| Compound | Functional | Remark | Total dielectric constant (electronic + ionic) |
|---|---|---|---|
| amorphous 56.5TiO2·30.5HfO2·13Ta2O5 | ML-DFT (r2SCAN) | a learned potential made the glass | 23.3 |
| a-Ga24Ge34Te10Se32 | ML-DFT (r2SCAN) | a learned potential made the glass | 18.2 |
| amorphous Ge25As15La5Se55 | ML-DFT (r2SCAN) | a learned potential made the glass | 12.2 |
| amorphous 74.2SiO2·18.3BaO·7.5La2O3 | ML-DFT (r2SCAN) | a learned potential made the glass | 8.5 |
| a-Zr0.43Hf0.37Mg0.2O1.2N0.4 | ML-DFT (r2SCAN) | a learned potential made the glass | 22.8 |
| amorphous 40.8Nb2O5·47.9SiO2·11.3HfO2 | ML-DFT (r2SCAN) | a learned potential made the glass | 12.5 |
| amorphous Hf60Si15Mg13Ge12 oxynitride with 16% N | ML-DFT (r2SCAN) | a learned potential made the glass | 15.4 |
| amorphous Fe83Nb17 oxide | ML-DFT (r2SCAN) | a learned potential made the glass | 18.1 |
| amorphous 73.5Al2O3·23MgO·3.5Nb2O5 | ML-DFT (r2SCAN) | a learned potential made the glass | 9.2 |
| amorphous Zr54Bi40Ta6 oxide | ML-DFT (r2SCAN) | a learned potential made the glass | 25.4 |
| a-Si0.94Zr0.06O0.898N0.735 | ML-DFT (r2SCAN) | a learned potential made the glass | 6.63 |
| amorphous Cu43Pb36Ta21 oxide | ML-DFT (r2SCAN) | a learned potential made the glass | 19.6 |
| amorphous Nb71Si29 oxynitride with 50% N | ML-DFT (r2SCAN) | a learned potential made the glass | 22.2 |
| a-Ta0.65Al0.35O0.531N1.079 | ML-DFT (r2SCAN) | a learned potential made the glass | 20.4 |
| amorphous In62Sn32Ge6 oxide | ML-DFT (r2SCAN) | a learned potential made the glass | 15.4 |
| amorphous Si43Hf43Sc14 oxide | ML-DFT (r2SCAN) | a learned potential made the glass | 10.5 |